crystal & symmetry & case & method & heat capacity at constant volume (C$_{v}$) [MJ/(m³ K)] \\
\hline
orthorhombic MnBe$_{4}$Hg$_{3}$O$_{8}$ & Fdd2, #43 & T = 300 K & ML-r²SCAN & 2.67 \\
triclinic Cu$_{5}$O$_{2}$(VO$_{4}$)$_{2}$ & P-1, #2 & T = 300 K & ML-r²SCAN & 2.62 \\
monoclinic RbEu(SO$_{4}$)$_{2}$ & C2/c, #15 & T = 300 K & ML-r²SCAN & 1.91 \\
monoclinic BaSrGaGeP & P2$_{1}$/m, #11 & T = 300 K & ML-r2SCAN+rVV10 & 1.32 \\
Ba3MgGeO6 & R-3c & at 300 K & ML-r²SCAN & 2.31 \\
orthorhombic Ga$_{2}$Se$_{2}$S & Imm2, #44 & T = 300 K & ML-r2SCAN+rVV10 & 1.60 \\
Ca2BeSi2O7 & P-421m & at 300 K & ML-r²SCAN & 2.37 \\
La2YBi3Te9 & P31c & at 300 K & ML-r2SCAN+rVV10 & 1.14 \\
hexagonal Ac$_{3}$MgScS$_{7}$ & P6$_{3}$, #173 & T = 300 K & ML-r²SCAN & 1.57 \\
double perovskite Sr$_{2}$DySbO$_{6}$ & - & T = 300 K & ML-r²SCAN & 2.39 \\
rhombohedral Ba$_{2}$TeSe & R-3m, #166 & T = 300 K & ML-r²SCAN & 1.03 \\
trigonal Nb$_{3}$Ru$_{2}$RhO$_{12}$ & P312, #149 & T = 300 K & ML-r²SCAN & 2.83 \\
orthorhombic MgZnTe$_{2}$ & Pmn2$_{1}$, #31 & T = 300 K & ML-r2SCAN+rVV10 & 1.27 \\
MgPbSrO4 & Imma & at 300 K & ML-r2SCAN+U & 2.32 \\
monoclinic NaScOsO$_{6}$ & C2/c, #15 & T = 300 K & ML-r²SCAN & 2.43 \\
tetragonal Ag$_{2}$CdO$_{4}$ & I4$_{1}$/amd, #141 & T = 300 K & ML-r²SCAN & 2.31 \\